Learned estimates of DFT results for real and hypothetical materials:

| Compound | Symmetry | Case | Functional | Change of net moment [μB] |
|---|---|---|---|---|
| Fe₂C | P-3m1 | neutral Fe vacancy defect, at the Fe-rich extreme | ML-DFT-r2SCAN | -2.04 |
| RhNi₂Te₂ | Pnma | neutral Ni vacancy defect, at the Ni-rich extreme | ML-r2SCAN+rVV10 | 0.00 |
| BaTiO3 | Cm | neutral Ba vacancy, Ba-rich | ML-DFT-r2SCAN | 0.01 |
| BaBiO(GaO3) | Pnma | neutral Bi vacancy, Bi-rich | ML-DFT-r2SCAN | 0.96 |